Estimated by a model fitted to DFT

At the ML-estimated HSE06 level, the Cd_Sn-V_O pair in rutile SnO2 shows a defect-pair binding energy for Cd_Sn(-2) + v_O(+2) → Cd_Sn–v_O(0) of 2.45 eV.